Surrogate-model predictions

We ran ML-HSE06 on the scandium–vacancy complex (Sc(C)–V(Si)) in 3C-silicon carbide [F-43m] and found that its pair binding energy (EF at midgap, energy released on pairing) is 4.89 eV.
We ran ML-HSE06 on C on O's site next to a vacancy of O in cubic Sc2O3 [Ia-3] and found that its pair binding energy ((C(O)-V(O))^{+8} from C(O)^{+6} + V(O)^{+2}, energy released on pairing) is -2.66 eV.
When As on N's site next to interstitial Co in wurtzite AlN [P63mc] is calculated with ML-estimated HSE06, the pair binding energy ((As(N)-Co(i))^{-1} from As(N)^{0} + Co(i)^{-1}, energy released on pairing) is 0.68 eV.
When the nitrogen–rhenium complex (N(O)–Re(Si)) in sinoite (disilicon dinitride oxide) is calculated with ML-HSE06, the pair binding energy (neutral pair from neutral constituents, energy released on pairing) is 2.78 eV.
We ran ML-estimated HSE06 on the aluminum–nitrogen complex (Al(Zn)–N(O)) in zinc oxide (ZnO) and found that its pair binding energy (EF at the CBM, energy released on pairing) is 0.85 eV.
We ran estimated HSE06 on the sulfur–vacancy complex (S(N)–V(Ga)) in gallium nitride (GaN) and found that its pair binding energy ((S(N)-V(Ga))^{+1} from S(N)^{+1} + V(Ga)^{0}, energy released on pairing) is 1.83 eV.
We ran surrogate HSE06 on the indium–silicon complex (In(Hf)–Si(Hf)) in orthorhombic hafnium oxide (HfO2) [Pca21] and found that its pair binding energy ((In(Hf)-Si(Hf))^{+1} from In(Hf)^{0} + Si(Hf)^{+1}, energy released on pairing) is 0.47 eV.
We ran ML-predicted HSE06 on the fluorine–strontium complex (F(O)–Sr(Ga)) in monoclinic IGZO (InGaZnO4) [P2/m] (ordered alloy phase) and found that its pair binding energy ((F(O)-Sr(Ga))^{0} from F(O)^{+1} + Sr(Ga)^{-1}, energy released on pairing) is 0.85 eV.
When the lanthanum–oxygen complex (La(In)–O(P)) in indium phosphide (InP) is calculated with ML-predicted HSE06, the pair binding energy ((La(In)-O(P))^{0} from La(In)^{0} + O(P)^{0}, energy released on pairing) is 0.73 eV.
When the vacancy–beryllium complex (V(O)–Be(i)) in alpha-quartz silica is calculated with ML-predicted HSE06, the pair binding energy ((V(O)-Be(i))^{-1} from V(O)^{-1} + Be(i)^{0}, energy released on pairing) is 0.88 eV.
We ran ML-HSE06 on the silver–calcium complex (Ag(Zr)–Ca(Zr)) in monoclinic zirconia and found that its pair binding energy ((Ag(Zr)-Ca(Zr))^{-4} from Ag(Zr)^{-2} + Ca(Zr)^{-2}, energy released on pairing) is -0.33 eV.
We ran ML-estimated HSE06 on the platinum–tungsten complex (Pt(Si)–W(Si)) in silicon (Si) and found that its pair binding energy ((Pt(Si)-W(Si))^{0} from Pt(Si)^{-1} + W(Si)^{+1}, energy released on pairing) is 1.47 eV.